Output of a DFT surrogate for materials that may not exist (not simulated directly).

The (001) surface of Ag2PO2(AsO4) (P-1) (from the bulk band edges) was studied in ML-HSE06, where its valence band maximum below the vacuum level equals 7.5 eV. The (010) surface of Ba3InP3 (Pnnm) (from the bulk band edges) was studied in ML-r²SCAN+rVV10, where its valence band maximum below the vacuum level equals 2.6 eV. ZrLa2SrO6(10-14) (R-3, rhombohedral) (from the bulk band edges) was studied in ML-r2SCAN, where its valence band maximum below the vacuum level equals 5.6 eV. CrSr2O5(001) (C2/m, monoclinic) (from the bulk band edges) was studied in ML-HSE06, where its valence band maximum below the vacuum level equals 6.4 eV. Within ML-r²SCAN+rVV10, the (100) surface of Mn2TiS6 (C2/m) (from the bulk band edges) is found to have a valence band maximum below the vacuum level of 6.1 eV. GaScLa2S6(10-1) (P2_1/c, monoclinic) (from the bulk band edges) was studied in ML-HSE06, where its valence band maximum below the vacuum level equals 6.4 eV. AlPO4(110) (I4_1md, tetragonal) (from the bulk band edges) was studied in ML-HSE06, where its valence band maximum below the vacuum level equals 9.2 eV. Within ML-r2SCAN, Mg2SrP2(001) (I4/mmm, tetragonal) (from the bulk band edges) is found to have a valence band maximum below the vacuum level of 2.4 eV. The (110) surface of Ba3CuNiO5 (P42nm) (from the bulk band edges) was studied in ML-r2SCAN, where its valence band maximum below the vacuum level equals 3.6 eV. MnBi2Te4(31-2) (C2/m, monoclinic) (from the bulk band edges) was studied in ML-r²SCAN+rVV10, where its valence band maximum below the vacuum level equals 4.9 eV. The (10-12) surface of ScAl3C3 (P63/mmc) (from the bulk band edges) was studied in ML-HSE06, where its valence band maximum below the vacuum level equals 4.5 eV. VNa7O6(010) (Pna2_1, orthorhombic) (from the bulk band edges) was studied in ML-r2SCAN, where its valence band maximum below the vacuum level equals 3.5 eV. Ni3SiO5(001) (C2/m, monoclinic) (from the bulk band edges) was studied in ML-r²SCAN+U, where its valence band maximum below the vacuum level equals 6.0 eV. Within ML-r²SCAN+rVV10, the (101) surface of MgSiO2(TeO3) (P-1) (from the bulk band edges) is found to have a valence band maximum below the vacuum level of 7.0 eV. PdS2O6F2(3-2-11) (P-3, trigonal) (from the bulk band edges) was studied in ML-r²SCAN+rVV10, where its valence band maximum below the vacuum level equals 7.7 eV. The (0001) surface of GaN (P3m1) (from the bulk band edges) was studied in ML-HSE06, where its valence band maximum below the vacuum level equals 7.0 eV. Co3YO6(10-1) (C2/m, monoclinic) (from the bulk band edges) was studied in ML-HSE06, where its valence band maximum below the vacuum level equals 6.8 eV. Within ML-r2SCAN, TiCdN2(100) (Pna2_1, orthorhombic) (from the bulk band edges) is found to have a valence band maximum below the vacuum level of 4.7 eV. Within ML-r2SCAN, BaCs2F4(105) (I4/mmm, tetragonal) (from the bulk band edges) is found to have a valence band maximum below the vacuum level of 6.2 eV. AlCu2BTe4(123) (I-4, tetragonal) (from the bulk band edges) was studied in ML-r²SCAN+rVV10, where its valence band maximum below the vacuum level equals 4.9 eV. Cr2Na2O7(10-1) (P-1, triclinic) (from the bulk band edges) was studied in ML-HSE06, where its valence band maximum below the vacuum level equals 8.7 eV. AlPdLiS4(101) (Imma, orthorhombic) (from the bulk band edges) was studied in ML-r2SCAN, where its valence band maximum below the vacuum level equals 5.5 eV. CuCeBaSe3(150) (Cmcm, orthorhombic) (from the bulk band edges) was studied in ML-r²SCAN+rVV10, where its valence band maximum below the vacuum level equals 3.8 eV. SrSiWO6(11-22) (P312, trigonal) (from the bulk band edges) was studied in ML-HSE06, where its valence band maximum below the vacuum level equals 8.4 eV. Within ML-r²SCAN+rVV10, GaAmH4O4F2(10-1) (P2_1/m, monoclinic) (from the bulk band edges) is found to have a valence band maximum below the vacuum level of 4.9 eV. Within ML-r²SCAN+rVV10, the (100) surface of Cs5La2Sm3Te10 (P21) (from the bulk band edges) (remark: 4f levels left out) is found to have a valence band maximum below the vacuum level of 3.6 eV. Within ML-HSE06, ScYS3(10-11) (P6_3/mmc, hexagonal) (from the bulk band edges) is found to have a valence band maximum below the vacuum level of 5.9 eV. The (001) surface of Ra2Ba2O(O2)3 (P2/m) (from the bulk band edges) was studied in ML-r2SCAN, where its valence band maximum below the vacuum level equals 3.4 eV. CoCuF5(011) (Immm, orthorhombic) (from the bulk band edges) was studied in ML-HSE06, where its valence band maximum below the vacuum level equals 10.0 eV. Within ML-r2SCAN, Cu3Mg3Y5S12(10-11) (P6_3, hexagonal) (from the bulk band edges) is found to have a valence band maximum below the vacuum level of 5.4 eV. The (011) surface of UCuS2 (P21/c) (from the bulk band edges) was studied in ML-HSE06, where its valence band maximum below the vacuum level equals 5.0 eV. SiSr3RuO6(10-11) (R-3c, rhombohedral) (from the bulk band edges) was studied in ML-HSE06, where its valence band maximum below the vacuum level equals 3.9 eV.